Approximate values: calculated results with some random noise added.

Q: What is the approximate HSE E_mig along [0 1 0] for V_O-mediated C_O diffusion in zircon-type HfSiO4 (2- charge state) (remark: At the highest saddle the closed shell isn't the lowest electronic state)? A: about 3.6 eV.
The approximate r²SCAN data give the E_mig along [0 0 1] for indium diffusing interstitially in polar orthorhombic HfO2 (3+ charge state) (remark: r2SCAN's barrier changed by +0.53 eV from the smaller supercell to the larger, so it may not be converged in the cell's size) as 1.60 eV.
The approximate PBE0 functional places the trap level Et − Ev (0/-2) for a carbon dopant on an oxygen site adjacent to a magnesium dopant on a zirconium site in m-ZrO2 at about 4.03 eV.
With approximate r²SCAN, the upper limit of the migration energy for three-dimensional diffusion for phosphorus diffusing interstitially in β-Ga2O3 (5+ charge state) (remark: In r2SCAN a form with the displaced host atom further from the guest, or the host further rearranged, lies up to 0.2 eV below the lowest compact form) is about 2.98 eV.
Estimated Wad (unrelaxed) for the IrO2(110)/single-layer Bi2Te3 junction (remark: the sheet didn't stay whole) (approximate r²SCAN+rVV10): about 1.35 J m⁻².
Applied to tungsten diffusing interstitially in rutile TiO2 (6+ charge state), approximate r²SCAN gives the upper limit of the migration energy for three-dimensional diffusion as about 2.01 eV.
Approximate r²SCAN (VASP, on a learned potential's structure, cutoff ev: 450, mesh ang: 32) puts the average segregation energy per defect for Cu Σ11(113) with O_Cu at the tight GB site (cell ×2) at about 0.0 eV.
The work of separation (WoS) obtained with approximate r²SCAN+rVV10 for an As2Te3(201)/GaSb(110) stack is about 0.0 J m⁻².
As for a fluorine dopant on an oxygen site adjacent to a titanium dopant on an aluminum site in sapphire (Al2O3), the trap level Et − Ev (+2/+1) with approximate r²SCAN comes out at 2.7 eV.
For manganese diffusing interstitially in ordered ferroelectric HfZrO4 (3+ charge state, unpaired electrons: 4), we find the approximate r²SCAN upper limit of the migration energy for three-dimensional diffusion to be about 3.33 eV.
Based on approximate HSE, the metastable trap depth Ec − Et (-1/-2) for Si on N's site next to Si on N's site in beta-Si3N4 (P63/m) is estimated at 1.21 eV.
In the case of Pt3Sn(111) on ZrO2(110) (polar orthorhombic hafnia structure), the electron injection barrier from approximate r²SCAN+rVV10 with HSE06 band edges is 3.05 eV.
Turning to a zirconium dopant on a silicon site adjacent to an oxygen interstitial in alpha-quartz SiO2, the approximate HSE complex binding energy (neutral pair from neutral constituents, isolated defects minus complex) amounts to about 0.41 eV.
What does approximate HSE give for the metastable trap depth Ec − Et (+4/+3) of a vacancy of O next to a vacancy of O in alpha-quartz GeO2 (P3121) (remark: v_O–v_O(+4) may not be converged)? about 2.28 eV.
We report the approximate HSE complex binding energy (neutral pair from neutral constituents, isolated defects minus complex) for a substitutional zinc atom adjacent to a carbon interstitial in c-Si (remark: Zn_Si–C_i(0) can rearrange into a lower defect; Zn_Si–C_i(0) has rearranged away from the named sites; the host may rearrange around Zn_Si–C_i(0); Zn_Si–C_i can rearrange into a lower defect) as about 1.78 eV.
Modelling an aluminum dopant on an yttrium site adjacent to a silicon dopant on an yttrium site in cubic Y2O3 with approximate HSE, one finds that the complex binding energy (neutral pair from neutral constituents, isolated defects minus complex) is 0.8 eV.
With the approximate r²SCAN functional, the complex binding energy ((Mg_Al-Zr_Al)^{0} from Mg_Al^{-1} + Zr_Al^{+1}, isolated defects minus complex) for Mg on Al's site next to Zr on Al's site in α-Al2O3 (R-3c) works out to about 0.96 eV.
The approximate HSE result for the complex binding energy ((B_N-Mg_B)^{0} from B_N^{0} + Mg_B^{0}, isolated defects minus complex) of a boron antisite on the nitrogen site adjacent to a magnesium dopant on a boron site in hexagonal BN is 3.05 eV.
